Q: What does ML-r2SCAN, quasi-harmonic to first order give for Fe2V3Y4O16 (#14)?
A: The r2SCAN-calculated average linear thermal expansivity at T = 300 K is 8 ppm/K.

Q: What does ML-r2SCAN, quasi-harmonic to first order give for Zr2CaBaO6 (#26)?
A: The r2SCAN-calculated average linear thermal expansivity at T = 300 K is 9 ppm/K.

Q: What does ML-r2SCAN, quasi-harmonic to first order give for Y6SiS4 (#12)?
A: The r2SCAN-calculated average linear thermal expansivity at T = 300 K is 10 ppm/K.

Q: What does ML-r2SCAN, quasi-harmonic to first order give for Ga5Ru6Mg (#155)?
A: The r2SCAN-calculated average linear thermal expansivity at T = 300 K is 9 ppm/K.

Task: estimate the ML-r2SCAN, quasi-harmonic to first order result for AlAu3Ca4 (#25).
Answer: r2SCAN-calculated average linear thermal expansivity at T = 300 K 17 ppm/K

Task: estimate the ML-r2SCAN+rVV10, quasi-harmonic to first order result for BiNb6TiS12 (#123).
Answer: r2SCAN-calculated average linear thermal expansivity at T = 300 K 9 ppm/K

Q: What does ML-r²SCAN give for PtSnS (Pca21)?
A: The orientation-averaged linear expansion coefficient α(300 K) is 8 ppm/K.

Task: estimate the ML-r2SCAN, quasi-harmonic to first order result for Ti3Zr2HfN6 (#164).
Answer: r2SCAN-calculated average linear thermal expansivity at T = 300 K 7 ppm/K